Estimated by a model fitted to DFT

crystal  functional  remark  W_sep [J/m²]
La (001) on a rock salt-structured TiN (110) substrate  ML-estimated r2SCAN+rVV10  this method has passed no lab check, and failed one on pairs that react  2.78
Pmmn Cu3Ge(100) on Pna21 MgSiN2(100)  ML-estimated r2SCAN+rVV10  this method failed a lab check: work of separation  1.5